Surrogate-model predictions

Crystal & Method & Remark & W$_{sep}$ [J m-2] \\
\hline
KCl(110) (Fm$\bar{3}$m) covered by RbTbS$_{2}$(10$\bar{1}$4) (R$\bar{3}$m) & ML-estimated r²SCAN+rVV10 & - & 0.37 \\
Cmcm HfSi2(021) on Pnma CaSnO3(001) & ML-estimated r²SCAN+rVV10 & this method failed a lab check: work of separation & 1.98 \\
CuGaS$_{2}$(110) (I$\bar{4}$2d) covered by Cs$_{2}$PtC$_{2}$(10$\bar{1}$0) (P$\bar{3}$m1) & ML-estimated r²SCAN+rVV10 & - & 0.44 \\
Os(0001) on top of CrB-type TaB(101) & ML-estimated r²SCAN+rVV10 & this method has passed no lab check, and failed one on pairs that react & 5.21 \\
Pd(111) on O-ended PtCoO2(0001) (delafossite structure) & ML-estimated r²SCAN+rVV10 & this method has passed no lab check, and failed one on pairs that react & 2.88 \\
YSF(10$\bar{1}$0) (P6$_{3}$/mmc) covered by LaRh(010) (Cmcm) & ML-estimated r²SCAN+rVV10 & this method failed a lab check: work of separation & 1.09 \\
F-43m AlAs(110) on I41/amd BaCu2O2(100) & ML-estimated r²SCAN+rVV10 & - & 0.67 \\
InTe(100) (Fm$\bar{3}$m) covered by TaAs$_{2}$(10$\bar{1}$) (C2/m) & ML-estimated r²SCAN+rVV10 & - & 0.71 \\
Ba$_{2}$ZnN$_{2}$(001) (I4/mmm) covered by CsPbBr$_{3}$(100) (Pm$\bar{3}$m) & ML-estimated r²SCAN+rVV10 & - & 0.85 \\
LuMg(111) (Pm$\bar{3}$m) covered by Ta$_{4}$AlC$_{3}$(0001) (P6$_{3}$/mmc) & ML-estimated r²SCAN+rVV10 & - & 3.26 \\
LaBr$_{3}$(10$\bar{1}$0) (P6$_{3}$/m) covered by CoPt(001) (P4/mmm) & ML-estimated r²SCAN+rVV10 & this method failed a lab check: work of separation & 0.77 \\
HfO$_{2}$(010) (Pbca) covered by Pd$_{4}$Se(001) (P$\bar{4}$2$_{1}$c) & ML-estimated r²SCAN+rVV10 & this method failed a lab check: work of separation & 1.57 \\
RbBr(100) (Fm$\bar{3}$m) covered by ZrRu(100) (Pm$\bar{3}$m) & ML-estimated r²SCAN+rVV10 & this method failed a lab check: work of separation & 0.7 \\
Cs$_{2}$O(0001) (R$\bar{3}$m) covered by ZnTe(111)A (F$\bar{4}$3m) & ML-estimated r²SCAN+rVV10 & - & 0.29 \\
B$_{6}$O(10$\bar{1}$1) (R$\bar{3}$m) covered by LaNi$_{2}$(111) (Fd$\bar{3}$m) & ML-estimated r²SCAN+rVV10 & this method failed a lab check: work of separation & 3.88 \\
TaAs(001) (I4$_{1}$md) covered by Au(111) (Fm$\bar{3}$m) & ML-estimated r²SCAN+rVV10 & - & 3.63 \\
CuZn(110) on top of MnP-type NiGe(210) & ML-estimated r²SCAN+rVV10 & this method has passed no lab check, and failed one on pairs that react & 2.4 \\
CoAl(110) on BaF2(110) (fluorite structure) & ML-estimated r²SCAN+rVV10 & this method failed a lab check: a work of adhesion's change between two substrates & 0.46 \\
SiGe(110) (F$\bar{4}$3m) covered by Nb$_{5}$Se$_{4}$(100) (I4/m) & ML-estimated r²SCAN+rVV10 & this method failed a lab check: work of separation & 1.02 \\
Nb$_{3}$Si$_{2}$(111) (P4/mbm) covered by TiAl(101) (P4/mmm) & ML-estimated r²SCAN+rVV10 & - & 3.64 \\
GaN(110) (F$\bar{4}$3m) covered by WP$_{2}$(111) (Cmc2$_{1}$) & ML-estimated r²SCAN+rVV10 & this method failed a lab check: work of separation & 2.01 \\
Ca$_{4}$Sb$_{2}$O(001) (I4/mmm) covered by W(100) (Im$\bar{3}$m) & ML-estimated r²SCAN+rVV10 & this method failed a lab check: work of separation & 1.68 \\
GaGeTe(0001) (R$\bar{3}$m) covered by Al$_{2}$O$_{3}$(0001) (R$\bar{3}$c) & ML-estimated r²SCAN+rVV10 & - & 0.39 \\
Pm-3m Fe4N(100) on Pna21 MgGeN2(010) & ML-estimated r²SCAN+rVV10 & this method failed a lab check: work of separation & 2.98 \\